ML estimates for possibly hypothetical materials:

Calculations on amorphous Ge24Si23As6Se27S20 with ML-r²SCAN+D3 (remark: a learned potential made the glass) yield an energy of formation (E_form) of -0.21 eV/atom.
Calculations on orthorhombic Ca₂SmGa₃O₇ [#44] with ML-r²SCAN yield a shear elastic modulus of 67 GPa.
With ML-r²SCAN+rVV10, we obtain for triclinic H₃₇Pd₂C₂₇SeN₃Cl₄ [#2] a formation enthalpy of -0.14 eV/atom.
Calculations on F at an interstitial site (Fᵢ) in orthorhombic BaAg₂SnSe₄ [#23] (at the chemical potential limit most favorable to the defect) with ML-r²SCAN+rVV10 with HSE06 band edges (remark: further charges may be stable) yield a formation energy for EF in the middle of the band gap of 0.37 eV.
Calculations on the amorphous SiO₂/HfO₂ interface modified by an oxide layer of 75 at.% Sn and 25 at.% Ta on a cation basis with ML-r²SCAN (remark: a learned potential made the glass; this method failed a lab check; the HfO2 is largely crystalline) yield a ΔVth of -0.092 V.
Calculations on the TbTe (100) [Fm-3m]/FeAl₆ (100) [Cmcm] interface with ML-r²SCAN+rVV10 (remark: this method failed a lab check) yield a work of separation of 1.35 J m⁻².
With ML-r²SCAN+rVV10 with HSE06 band edges, we obtain for the CaTiO₃ (001)/Ag (111) interface an electron barrier height of 0.37 eV.
With ML-r²SCAN, we obtain for rhombohedral YSc₂ZrN₄ [#160] a shear elastic modulus of 160 GPa.